- ZnGa2Te4 (space group I-4): ML-r2SCANh εs 11
- TbBr3 (space group P63/mmc), (0001) surface: ML-r2SCAN+rVV10 surface formation energy 0.1 J/m²
- VFeSb(110) [F-43m]/dimolybdenum nitride (001) [I41/amd] junction: ML-r2SCAN+rVV10 (remark: this method failed a lab check) work of interfacial separation 3.1 J/m²
- C9H6INO (space group P21/c): ML-r2SCAN εs 4.5